Dilute-limit Cu incorporation in Bi (R-3m, no. 166) was studied in ML-r2SCAN+rVV10, where its solution energy relative to the elemental solute equals 1.65 eV.
Within ML-r2SCAN+rVV10, amorphous Al58N28B14 oxynitride with 49% N (remark: a learned potential made the glass) is found to have a modulus of elasticity of 187 GPa.
the GaAsSb (93.75% Sb)/InP heterojunction, pseudomorphic on Zn₀.₆₂₅Cd₀.₃₇₅S(001) was studied in ML-HSE06+SOC (remark: this method failed a lab check), where its conduction-band offset (InP minus GaAs₀.₀₆₂₅Sb₀.₉₃₇₅) equals -0.21 eV.
Within ML-r2SCAN+rVV10, amorphous La67Y29Si4 oxide (remark: a learned potential made the glass) is found to have a modulus of elasticity of 84 GPa.
C₆H₁₉N₄O₇P (P-1, no. 2) was studied in ML-DFT (r2SCAN), where its ion-clamped dielectric constant equals 2.40.
Pb2SiO6 (P21/c) was studied in ML-DFT (r2SCAN), where its high-frequency dielectric constant ε∞ (r2SCAN) equals 6.06.
Mg₁₄ZnBi (P-6m2, no. 187) was studied in ML-DFT (r2SCAN), where its estimated band-gap energy equals 0.00 eV.
KAuIn₂S₄ (P-3m1, no. 164) was studied in ML-hybrid DFT (HSE06), where its estimated band-gap energy equals 2.09 eV.
a-Hf₄₈Se₃₄S₁₈ (at.%) was studied in ML-r2SCAN+rVV10 (remark: a learned potential made the glass), where its mass per unit volume equals 9.81 g/cm³.
the MnPt₃/ZnS(001) interface was studied in ML-DFT (r2SCAN), where its interface energy per unit area equals 1.50 J/m².
Within ML-DFT (r2SCAN), a-Hf₀.₆₈Al₀.₁₇Ba₀.₁₅O₁.₀₉N₀.₄₅ (remark: a learned potential made the glass) is found to have a static relative permittivity εr of 17.8.
Within ML-r2SCAN+rVV10, a neutral vacant Ag site (VAg) in TlAgZn₂Se₄ (Pmn2₁, no. 31) (Ag-rich) is found to have a formation enthalpy of 0.88 eV.
Within ML-DFT (r2SCAN), the AuPb₂/CdZnTe₂(001) interface is found to have an interface energy per unit area of 0.36 J/m².
Within ML-DFT (r2SCAN), an amorphous SiO₂/HfO₂ gate stack with 3.6×10¹⁴ cations/cm² in its 50% Ca–50% La oxide dipole layer (remark: a learned potential made the glass; this method failed a lab check; the HfO2 is largely crystalline) is found to have a Vth shift of -0.789 V.
The (101) face of BaZrIr₄Al₃ (P4/mmm, no. 123) was studied in ML-r2SCAN+rVV10, where its surface energy equals 1.79 J/m².
the PbTiO₃/AgTa₀.₅Nb₀.₅O₃ heterojunction, pseudomorphic on KTaO₃(001) was studied in an ML model of a dielectric-dependent hybrid+SOC (remark: this method failed a lab check), where its valence-band offset (PbTiO₃ minus AgTa₀.₅Nb₀.₅O₃) equals 0.42 eV.